Estimates from a network trained on simulations for possibly hypothetical materials:

When a hexagonal Sn2In3CoSc3(10-11) slab (space group No. 189) is calculated with ML-DFT (r2SCAN), the surface formation energy is 0.99 J/m^2.